Estimated by a model fitted to DFT

| formula | space group | case | method | migration enthalpy [eV] |
|---|---|---|---|---|
| SiC | P63mc | oxygen migration by the vacancy mechanism, 4H, on C's site, paired with a vacancy of C, charge +1 | estimated HSE06 | 3.82 |